Surrogate-model predictions

{"compound": "polar orthorhombic HfO2", "space_group": "No. 29", "system": "Sn_Hf–Mg_Hf", "method": "estimated HSE06", "remark": "shallow levels aren't counted", "ε(+/0) − E_v [eV]": 0.77}
{"compound": "wurtzite ZnO", "system": "N_O–F_O", "method": "ML-estimated HSE06", "remark": "shallow levels aren't counted", "ε(+/0) − E_v [eV]": 0.9}
{"compound": "monoclinic ZrO2", "space_group": "P21/c", "system": "Cu on Zr's site next to Hf on Zr's site", "method": "estimated HSE06", "remark": "shallow levels aren't counted", "ε(-/2-) − E_v [eV]": 1.97}
{"compound": "α-quartz SiO2", "system": "Cu_Si–B_Si", "method": "ML-estimated HSE06", "remark": "shallow levels aren't counted", "ε(2-/3-) − E_v [eV]": 4.61}